Properties predicted by machine learning for known or invented materials (not calculations).

TiFe on GaAs(110) was studied in ML-r²SCAN with HSE06 band edges (remark: this method failed a lab check), where its n-type barrier height equals 0.40 eV.

Within ML-r²SCAN with HSE06 band edges, TaMoN on top of ZnO(000-1) (remark: this method failed a lab check) is found to have an n-type barrier height of 0.15 eV.

ScNi2 on top of Cd2SeTe(001) was studied in ML-r²SCAN with HSE06 band edges (remark: this method failed a lab check), where its n-type barrier height equals -0.12 eV.

Within ML-r²SCAN with HSE06 band edges, AuSn on InAlAs2(110) (remark: this method failed a lab check) is found to have an n-type barrier height of 0.68 eV.

Ni2Ga3 on top of Si(100) was studied in ML-r²SCAN with HSE06 band edges (remark: this method failed a lab check), where its n-type barrier height equals 0.54 eV.

Within ML-r²SCAN with HSE06 band edges, ZrCr2 on top of InGaP2(001) (remark: this method failed a lab check) is found to have an n-type barrier height of 0.72 eV.

Within ML-r²SCAN with HSE06 band edges, LaPt2 on top of GaSb(110) (remark: this method failed a lab check) is found to have an n-type barrier height of 0.31 eV.

Within ML-r²SCAN with HSE06 band edges, RuB2 on top of InGaP2(110) (remark: this method failed a lab check) is found to have an n-type barrier height of 0.74 eV.

Within ML-r²SCAN with HSE06 band edges, V2B3 on diamond(001) (remark: this method failed a lab check) is found to have an n-type barrier height of 4.22 eV.

Within ML-r²SCAN with HSE06 band edges, AuCu3 on top of AlGaAs2(001) (remark: this method failed a lab check) is found to have an n-type barrier height of 1.00 eV.

Within ML-r²SCAN with HSE06 band edges, BePd on top of Si(110) (remark: this method failed a lab check) is found to have an n-type barrier height of 0.57 eV.

Within ML-r²SCAN with HSE06 band edges, TiH2 on top of 6H-SiC(000-1) (remark: this method failed a lab check) is found to have an n-type barrier height of 0.39 eV.

Within ML-r²SCAN with HSE06 band edges, CoSi on top of AlGaN2(0001) (remark: this method failed a lab check) is found to have an n-type barrier height of 1.66 eV.

Within ML-r²SCAN with HSE06 band edges, Er3Si5 on top of AlN(000-1) (remark: this method failed a lab check; 4f levels left out) is found to have an n-type barrier height of 1.88 eV.

Sc2Pt on AlGaN2(000-1) was studied in ML-r²SCAN with HSE06 band edges (remark: this method failed a lab check), where its n-type barrier height equals 1.59 eV.

Eu on top of AlGaN2(0001) was studied in ML-r²SCAN with HSE06 band edges (remark: this method failed a lab check), where its n-type barrier height equals 0.67 eV.

Within ML-r²SCAN with HSE06 band edges, La3Te4 on top of AlGaN2(000-1) (remark: this method failed a lab check) is found to have an n-type barrier height of 2.14 eV.

TaTe2 on top of SiGe(110) was studied in ML-r²SCAN with HSE06 band edges (remark: this method failed a lab check), where its n-type barrier height equals 0.61 eV.

PdCu on top of SiGe(110) was studied in ML-r²SCAN with HSE06 band edges (remark: this method failed a lab check), where its n-type barrier height equals 0.72 eV.

Within ML-r²SCAN with HSE06 band edges, TiNi on top of H-terminated diamond(111) (remark: this method failed a lab check) is found to have an n-type barrier height of 4.44 eV.

Sc5Si3 on Si(001), with segregated Mg was studied in ML-r²SCAN with HSE06 band edges (remark: this method failed a lab check), where its n-type barrier height equals 0.16 eV.

Within ML-r²SCAN with HSE06 band edges, Ca3Au on top of AlN(000-1) (remark: this method failed a lab check) is found to have an n-type barrier height of 2.44 eV.

PtSn on top of CdSe(0001) was studied in ML-r²SCAN with HSE06 band edges (remark: this method failed a lab check), where its n-type barrier height equals 0.01 eV.

Within ML-r²SCAN with HSE06 band edges, HfB2 on top of AlGaN2(0001) (remark: this method failed a lab check) is found to have an n-type barrier height of 2.40 eV.

RuB2 on top of InGaAs2(001) was studied in ML-r²SCAN with HSE06 band edges (remark: this method failed a lab check), where its n-type barrier height equals -0.10 eV.

Within ML-r²SCAN with HSE06 band edges, HfMo2 on top of H-terminated diamond(100) (remark: this method failed a lab check) is found to have an n-type barrier height of 4.25 eV.

Within ML-r²SCAN with HSE06 band edges, Ta2Ni on ZnO(000-1) (remark: this method failed a lab check) is found to have an n-type barrier height of 0.09 eV.

Within ML-r²SCAN with HSE06 band edges, TiAl2 on top of AlGaN2(10-10) (remark: this method failed a lab check) is found to have an n-type barrier height of 1.42 eV.

ScAu on top of AlN(10-10) was studied in ML-r²SCAN with HSE06 band edges (remark: this method failed a lab check), where its n-type barrier height equals 2.53 eV.

Within ML-r²SCAN with HSE06 band edges, ZrRuSi on top of N-terminated diamond(100) (remark: this method failed a lab check) is found to have an n-type barrier height of 3.52 eV.

Within ML-r²SCAN with HSE06 band edges, Ni2Ga3 on AlN(0001) (remark: this method failed a lab check) is found to have an n-type barrier height of 2.52 eV.

Within ML-r²SCAN with HSE06 band edges, Er3Si5 on top of AlP(110) (remark: this method failed a lab check; 4f levels left out) is found to have an n-type barrier height of 0.61 eV.